# ML estimates for real and hypothetical materials (not first-principles results)

1. CO4V (P-1, no. 2): ML-r2SCAN+rVV10 bulk modulus 67 GPa